Estimates, from a fitted model

ML-estimated average volume per atom [Å³]:
V1.1Se0.3Te1.7, 23.5
Sr2LiFeSn2, 26.6
GaPtRh2, 14.10
As3CdHKO10, 13.76
La4Te8Pb3S16, 26.6
Li2Co5Si4O14, 10.72
Fe2H3FO3, 9.28
Ca2Y2Ge4O13, 13.19